Surrogate-model predictions

{"formula": "cubic SiGe", "sg": "F-43m", "case": "I(i) migration, ordered zinc-blende, 1+ charge state", "xc": "surrogate HSE06", "migration barrier [eV]": 1.89}
{"formula": "Si", "case": "C interstitial defect neighboring a Na interstitial defect", "xc": "ML-HSE06", "binding energy (positive if they attract) (C_i(0) + Na_i(+1) → C_i–Na_i(+1)) [eV]": 0.64}
{"formula": "La2O3", "sg": "P-3m1", "case": "Cl migration by the vacancy mechanism, hexagonal, on O's site, paired with a vacancy of O, charge +1", "xc": "surrogate r2SCAN", "migration barrier [eV]": 2.63}
{"formula": "o-HfO2", "sg": "Pca21", "case": "Be on the Hf site neighboring a Be interstitial defect", "xc": "ML-HSE06", "remark": "shallow levels aren't counted", "transition level above valence band (+2/0) [eV]": 0.93}
{"formula": "h-BN", "case": "Be on the B site neighboring Nb on the B site", "xc": "estimated HSE06", "binding energy (positive if they attract) (Fermi level at mid-gap) [eV]": 1.33}
{"formula": "monoclinic HfZrO4", "sg": "Pc", "case": "Ba on the Hf site neighboring an O-site vacancy, ordered alloy structure", "xc": "estimated HSE06", "binding energy (positive if they attract) (Fermi level at the conduction band's bottom) [eV]": 0.35}
{"formula": "cubic ZnS", "case": "Si on the Zn site neighboring a S-site vacancy", "xc": "estimated HSE06", "binding energy (positive if they attract) (between neutral defects) [eV]": 1.5}
{"formula": "α-quartz SiO2", "sg": "P3221", "case": "Li on the Si site neighboring Y on the Si site", "xc": "ML-HSE06", "binding energy (positive if they attract) (between neutral defects) [eV]": 3.28}
{"formula": "hexagonal SiC", "sg": "P63mc", "case": "V(Si)-mediated Cl(Si) diffusion, 4H, 1- charge state", "xc": "ML-HSE06", "migration barrier [eV]": 5.19}
{"formula": "beta-Si3N4", "case": "B on the Si site neighboring Ga on the Si site", "xc": "ML-estimated HSE06", "binding energy (positive if they attract) (B_Si(-1) + Ga_Si(-1) → B_Si–Ga_Si(-2)) [eV]": -0.53}
{"formula": "InGaZnO4", "sg": "P2/m", "case": "B on In's site next to interstitial Mn, an ordered alloy", "xc": "ML-estimated HSE06", "binding energy (positive if they attract) (B_In(0) + Mn_i(+4) → B_In–Mn_i(+4)) [eV]": 1.76}
{"formula": "Ge", "case": "substitutional Au atom neighboring a substitutional B atom", "xc": "estimated HSE06", "binding energy (positive if they attract) (Fermi level at mid-gap) [eV]": -0.27}
{"formula": "c-In2O3", "case": "S on the O site neighboring a H interstitial defect", "xc": "surrogate HSE06", "remark": "shallow levels aren't counted", "transition level above valence band (+5/+3) [eV]": 0.53}
{"formula": "cubic Y2O3", "case": "Li interstitial defect neighboring a Mn interstitial defect", "xc": "ML-estimated HSE06", "binding energy (positive if they attract) (Li_i(+1) + Mn_i(+4) → Li_i–Mn_i(+5)) [eV]": -0.97}
{"formula": "GaSb", "case": "La(i) migration, 1+ charge state", "xc": "ML-predicted HSE06", "migration barrier [eV]": 1.42}
{"formula": "TiN", "sg": "Fm-3m", "case": "I migration by the vacancy mechanism, rock-salt, on Ti's site, paired with a vacancy of Ti", "xc": "ML-r2SCAN", "migration barrier [eV]": 4.04}
{"formula": "wurtzite AlN", "sg": "P63mc", "case": "Cl on N's site next to Sn on Al's site", "xc": "ML-predicted HSE06", "binding energy (positive if they attract) (Fermi level at the valence band's top) [eV]": -1.44}
{"formula": "rutile GeO2", "sg": "P42/mnm", "case": "As on the Ge site neighboring Be on the Ge site", "xc": "surrogate HSE06", "binding energy (positive if they attract) (between neutral defects) [eV]": 3.58}
{"formula": "anatase TiO2", "case": "Cl on the O site neighboring La on the Ti site", "xc": "estimated HSE06", "binding energy (positive if they attract) (Cl_O(+1) + La_Ti(-1) → Cl_O–La_Ti(0)) [eV]": 0.16}
{"formula": "hexagonal BeO", "sg": "P63mc", "case": "Br(i) migration, wurtzite, 1- charge state", "xc": "ML-estimated HSE06", "migration barrier [eV]": 1.96}
{"formula": "cubic Sc2O3", "sg": "Ia-3", "case": "Te on the O site neighboring Zr on the Sc site", "xc": "ML-estimated HSE06", "remark": "shallow levels aren't counted", "transition level above valence band (-1/-2) [eV]": 5.67}
{"formula": "AlAs", "case": "N on the As site neighboring a F interstitial defect", "xc": "ML-HSE06", "remark": "shallow levels aren't counted", "transition level above valence band (+1/-1) [eV]": 0.7}
{"formula": "β-Ga2O3", "sg": "C2/m", "case": "N on O's site next to Sn on Ga's site", "xc": "surrogate HSE06", "binding energy (positive if they attract) (Fermi level at mid-gap) [eV]": 0.38}
{"formula": "rhombohedral LaAlO3", "sg": "R-3c", "case": "I on the O site neighboring Si on the Al site", "xc": "surrogate HSE06", "binding energy (positive if they attract) (I_O(+3) + Si_Al(+1) → I_O–Si_Al(+4)) [eV]": -0.37}
{"formula": "orthorhombic TiSi2", "sg": "Fddd", "case": "V(Si)-mediated W(Si) diffusion, C54", "xc": "ML-estimated r2SCAN", "migration barrier [eV]": 1.78}
{"formula": "alpha-Al2O3", "sg": "R-3c", "case": "C on O's site next to Sn on Al's site", "xc": "estimated HSE06", "remark": "shallow levels aren't counted", "transition level above valence band (+1/0) [eV]": 2.84}
{"formula": "cubic C", "sg": "Fd-3m", "case": "substitutional Pt atom neighboring a substitutional Si atom", "xc": "ML-estimated HSE06", "remark": "shallow levels aren't counted", "transition level above valence band (-1/-2) [eV]": 4.27}
{"formula": "GaN", "case": "Ca on the Ga site neighboring a C interstitial defect", "xc": "ML-HSE06", "binding energy (positive if they attract) (between neutral defects) [eV]": 2.47}
{"formula": "GaAs", "case": "W on the Ga site neighboring a H interstitial defect", "xc": "estimated HSE06", "binding energy (positive if they attract) (W_Ga(0) + H_i(+1) → W_Ga–H_i(+1)) [eV]": 1.11}
{"formula": "ZnSe", "sg": "F-43m", "case": "Sb migration by the interstitial mechanism, zinc-blende, charge +1", "xc": "estimated r2SCAN", "migration barrier [eV]": 0.68}
{"formula": "HfSiO4", "sg": "I41/amd", "case": "Nb on Hf's site next to Ti on Hf's site", "xc": "ML-predicted HSE06", "binding energy (positive if they attract) (between neutral defects) [eV]": 0.3}
{"formula": "2H-WSe2", "case": "Re on the W site neighboring Re on the W site", "xc": "ML-estimated HSE06", "remark": "shallow levels aren't counted", "transition level above valence band (+2/+1) [eV]": 0.49}